Machine-learning estimates, not calculations

Calculations on the Ti_Si substitutional defect adjacent to Na substituting for C in 4H-SiC with estimated HSE06 yield a complex binding energy with E_F at the valence band's top of 0.98 eV.
Calculations on P on Hf's site next to S on O's site in HfZrO4 (space group Pc) (an ordered alloy) with ML-predicted HSE06 yield a binding energy for all-neutral constituents of 1.28 eV.
Calculations on a complex of substitutional N on the O site and a vanadium interstitial in monoclinic HfO₂ (space group P2₁/c) with ML-HSE06 yield a pairing energy (neutral defects, energy cost of separating the pair) of 3.19 eV.
With surrogate HSE06, we obtain for the nearest-neighbour configuration of the C_N substitutional defect and one Na atom in place of a host B atom in h-BN (space group P63/mmc) a E_B (neutral) of 1.48 eV.
Calculations on vacancy-mediated Ta_Be (V_Be partner) carrying total charge +1 in BeO (wurtzite) with ML-estimated r2SCAN yield a migration barrier of 2.74 eV.
Calculations on a complex of C in place of one Sc atom and Lu substituting for Sc in bixbyite Sc2O3 with ML-predicted HSE06 (remark: shallow levels aren't counted) yield a (-1/-3) level measured from the valence band maximum of 4.79 eV.
With surrogate HSE06, we obtain for W at a site normally held by Ga immediately neighbouring the Ga vacancy in cubic GaP (remark: shallow levels aren't counted) a ε(-1/-2) referenced to the valence band edge of 1.4 eV.
Calculations on interstitial Ru atoms in the +4 charge state in wurtzite GaN with ML-r2SCAN yield a migration energy of 1.94 eV.
Calculations on a nearest-neighbor pair of an O interstitial and W substituting for Ti in anatase TiO2 with estimated HSE06 yield a binding energy at E_F = the conduction band's bottom of 0.25 eV.
Calculations on Ca on In's site next to Sn on In's site in bixbyite In2O3 with surrogate HSE06 (remark: shallow levels aren't counted) yield a +1/0 level relative to the VBM of 0.36 eV.
Calculations on a fluorine interstitial paired with interstitial sodium in silicon with surrogate HSE06 (remark: shallow levels aren't counted) yield a +2/0 level relative to the VBM of 0.32 eV.
With ML-r2SCAN, we obtain for interstitial P, q = -1 in GaSb (zinc-blende) a migration energy of 0.76 eV.